Calculated results with some random noise added

## 4H-SiC (P63mc), interstitial O next to interstitial O
approximate HSE06 results
(2-/0) transition level above the valence band: 1.94 eV